Values estimated by a neural network for materials that may not exist

Compound  Symmetry  Theory  Remark  Estimated VBM–CBM gap [eV]
orthorhombic K₄IrCuSn₉  Fmm2, no. 42  ML-G0W0 with spin-orbit coupling  -  0.97
elpasolite Cs₂KTbCl₆  -  ML-HSE06 hybrid DFT  4f levels left out  6.64